Values estimated by a neural network for real and hypothetical materials (not first-principles results):

ML-r2SCAN+rVV10 gives amorphous Ge19S5Se54Te22 (remark: a learned potential made the glass) a CN_avg of 2.4.
ML-r2SCAN+rVV10 predicts that amorphous Si15Ge20Sb4Se61 (remark: a learned potential made the glass) has a CN_avg of 2.7.